| Formula | Space group | Case | Method | Remark | Result |
|---|---|---|---|---|---|
| In5BiSe | P321 | (10-11) surface | ML-r2SCAN+rVV10 | - | surface energy σ 0.44 J/m^2 |
| cubic Fe(100) on top of trigonal CaMg₂N₂(0001) | - | - | ML-r2SCAN+rVV10 with HSE06 band edges | this method failed a lab check | φBn 1.48 eV |
| amorphous In45Al38Si17 oxide | - | - | ML-r²SCAN | a learned potential made the glass | total dielectric constant (electronic + ionic) 10.8 |
| Cd₂SeO | I-42d | - | ML-r2SCAN+rVV10 | without LO-TO splitting | highest Γ-point phonon frequency 419 cm^-1 |
| antiperovskite Ti₃InN(111) on hexagonal WC(10-10), fit 2 | - | - | ML-r2SCAN+rVV10 | this method failed a lab check | ideal work of separation 5.71 J/m^2 |
| glassy nickel-iron-silicon (36 at.% Ni, 19 at.% Fe and 45 at.% Si) | - | - | ML-r²SCAN | a learned potential made the glass | energy of formation -0.23 eV per atom |
| BiSc₀.₇₅In₀.₂₅O₃/Ba₀.₅Pb₀.₅Zr₀.₇₅Ge₀.₂₅O₃ on a (001) BiSc₀.₇₅In₀.₂₅O₃ substrate | - | - | an ML model of a dielectric-dependent hybrid + SOC | this method failed a lab check | conduction band offset (second layer relative to the first layer) 0.56 eV |
| GaNbO3 | P21/m | - | ML-r2SCAN+U and HSE06 | - | static dielectric constant κ 18.7 |